At the ML-r2SCAN level, ThLi₂Te₃ (space group C2/m) (300 K) shows a lattice thermal conductivity without isotope scattering of 0.83 W/(m·K).
According to ML-r2SCAN, a neutral missing Ta atom (VTa) in PdTa₆Te (space group Cmcm) (Ta-rich growth conditions) has a defect formation energy of 2.13 eV.
According to ML-r2SCAN, MgGa2O4 (space group P4122) has a low-frequency dielectric constant of 9.5.
According to ML-r2SCAN+rVV10, HfBr2F (space group R3m) has an estimated bandgap of 0.59 eV.
At the ML-RPBE level, the (001) In₂Sr₆N surface (space group P1̄) shows an energy of chlorine adsorption with the revised Perdew–Burke–Ernzerhof (RPBE) functional of -2.83 eV.
At the ML-r2SCAN+rVV10 level, BL VCl₃ (remark: this method failed a lab check) shows a work of adhesion of 0.199 J m-2.
At the ML-HSE06 level, a missing Cu atom (VCu) in CuIn₃BS₆ (space group P1) (remark: further charges may be stable) shows an acceptor ionization energy (0/-) of 0.28 eV.
At the ML-r2SCAN level, the (111) B₂AsP surface (space group P1) shows an ionisation energy of 5.28 eV.
According to ML-r2SCAN, Pt₈Pd₇NiSe₁₆ (space group Pmma) (remark: without LO-TO splitting) has a highest phonon wavenumber at q = 0 (without LO–TO splitting) of 287 cm⁻¹.
At the ML-r2SCAN level, the TiB₂/β-Ga₂O₃(2̄01) interface shows a specific interface energy γi of -0.57 J m-2.
At the ML-r2SCAN level, the (211) MgNaP surface (space group F4̄3m) shows a surface formation energy of 0.78 J m-2.
At the ML-r2SCAN with HSE06 band edges level, O vacancy in Sr2SiO4 (space group Pnma) (remark: further charges may be stable) shows a (+/0) defect level above the top of the valence band of 3.15 eV.